* CsAuSnS3 (space group C2/m), (001) surface: ML-RPBE ΔE_H (RPBE) 1.09 eV